Estimates from a network trained on simulations (not first-principles results)

According to ML-r2SCAN meta-GGA, Na₆O₉Se₂ (#162) has an ion-clamped dielectric constant of 2.46.
At the ML-r2SCAN meta-GGA level, La2CuBiSe5 (Pnma) shows an ion-clamped dielectric constant of 11.3.
At the ML-HSE06 hybrid DFT level, W₂Mo₄Co₃Y₃O₂₄ (#4) shows an ion-clamped dielectric constant of 4.45.
According to ML-HSE06, on the structure from r2SCAN+U, MoScSr₃O₆ (#167) has an ion-clamped dielectric constant of 4.16.